Estimated by a model fitted to DFT

At the ML-predicted HSE06 level, a complex of an interstitial Cu atom and Cl substituting for C in 4H-CSi shows a binding energy (EF at midgap, positive = bound) of 0.26 eV.
According to estimated HSE06, a complex of Y substituting for Hf and Cu substituting for Hf in ferroelectric orthorhombic HfO2 has a binding energy (Cu_Hf (q = 0) + Y_Hf (q = -1) -> (Cu_Hf–Y_Hf) (q = -1), positive = bound) of 0.67 eV.
According to surrogate HSE06, a complex of Zn substituting for Al and Mn substituting for Al in sapphire (Al2O3) (remark: shallow levels aren't counted) has a transition level ε(3−/2−) measured from the VBM of 8.06 eV.